Formula, Space group, Functional, Sunlight absorbed by an opaque piece [%]
Ta2Pd9Ni, P4/mmm, ML-r²SCAN, 39
monoclinic Ti₃Ni₂Ir, "P2/m, no. 10", ML-r²SCAN, 43
cubic SrMg₅Sb₂, "Im-3m, no. 229", ML-r²SCAN, 44
rhombohedral La₇Al₁₀, "R-3m, no. 166", ML-r²SCAN, 37
Al4V6Ni4Pt, P31m, ML-r²SCAN, 42
hexagonal CaZnCu₄, "P-6m2, no. 187", ML-r²SCAN, 23
tetragonal RuAuZn₂, "P4/mmm, no. 123", ML-r²SCAN, 45
hexagonal Hf₃NiFe₂Ga₃, "P-62m, no. 189", ML-r²SCAN, 46
orthorhombic CaLaMg₃Cu, "Cmcm, no. 63", ML-r²SCAN, 32
tetragonal Ni₅AgIn₄, "P4/mmm, no. 123", ML-r²SCAN, 40
tetragonal VIr₄Pt₄, "I4/mmm, no. 139", ML-r²SCAN, 24
TlLiPd6O8, Pm-3, ML-r²SCAN, 60